formula  space group  functional  result
CdZn3O4  Pmn21  ML-DFT-HSE06  estimated band gap 1.94 eV
monoclinic Sc3SeS2  C2/m, no. 12  ML-r2SCAN+rVV10  plasma frequency 3.77 eV